compound & symmetry & system & functional & result \\
\hline
Cu5Mg8 & I-43m, #217 & - & ML-DFT-r2SCAN & elastic constant (C12) 39 GPa \\
S3Sr4Te & Pmmm, #47 & evaluated at temperature T = 300 K & ML-r2SCAN+rVV10 & lattice thermal conductivity (c) 4.7 W/(m K) \\